Machine-learning estimates, not calculations

4H-SiC, vacancy-assisted Mo on Si sites (with V_Si) in the +1 charge state | estimated r2SCAN | migration barrier: 5.12 eV